Rough figures, taken from calculations and perturbed at random.

Approximate r2SCAN transition level ε(+1/0) measured from the VBM for the (Ga(Si) + Be(Si)) complex in 4H-carborundum (remark: Be_Si–Ga_Si(+1) may not be converged; at or just beyond a band edge in HSE06): about 0.3 eV.
The entry for YOBr on GeBi2Te4 records the approximate r²SCAN+rVV10 with HSE06 band edges barrier height for electrons going from the bottom layer to the top layer as about 2.62 eV.
We consider the (Sn(In) + N(O)) complex in c-indium sesquioxide (remark: N_O–Sn_In(+5) has rearranged away from the named sites; the host may rearrange around N_O–Sn_In(+5); N_O–Sn_In(+5) may not be converged), for which the approximate r2SCAN E_b for (N(O)–Sn(In))⁺⁵ from N(O)⁺⁴ + Sn(In)⁺¹ (positive if bound) is -1.9 eV.
In the case of the (V(In) + Se(P)) complex in zinc-blende indium(III) phosphide (remark: Se_P–v_In can rearrange into a lower defect), the energy of the lowest-lying structure found with net charge -2 and pair distance 4.9 Å, referenced to the closest pair from approximate r2SCAN is 0.73 eV.
With the approximate r²SCAN+rVV10 with HSE06 band edges functional, the barrier height for electrons going from the substrate to the film for I-42d SiO2(001) on Pm-3m RbCaF3(100) works out to -1.1 eV.
According to approximate HSE06, the E_b for neutral defects (positive if bound) for the (Ge(Zr) + C(O)) complex in monoclinic zirconium oxide (P21/c) equals about 1.83 eV.
